Machine-learning estimates, not calculations

P63/mmc Ho(10-10) on Cmce CoGe2(110) was studied in ML-predicted r2SCAN+rVV10, where its W_sep equals 3.7 J/m2.
a film of titanium nickel tin (100) (F-43m) on copper aluminum oxide (01-12) (R-3m) was studied in ML-predicted r2SCAN+rVV10, where its W_sep equals 1.21 J/m2.
Within ML-predicted r2SCAN+rVV10, a film of iron platinum (101) (P4/mmm) on zirconium monosilicide (010) (Cmcm) is found to have a W_sep of 3.47 J/m2.
a film of molybdenum(110) (Im-3m) on germanium telluride (110) (Fm-3m) was studied in ML-predicted r2SCAN+rVV10 (remark: this method failed a lab check: work of separation), where its W_sep equals 2.53 J/m2.
Within ML-predicted r2SCAN+rVV10, a film of molybdenum ditelluride (001) (P2_1/m) on pentatantalum trisilicide (101) (I4/mcm) is found to have a W_sep of 1.63 J/m2.
Within ML-predicted r2SCAN+rVV10, a film of sodium selenide (111) (Fm-3m) on arsenic triselenide (010) (P2_1/c) is found to have a W_sep of 0.33 J/m2.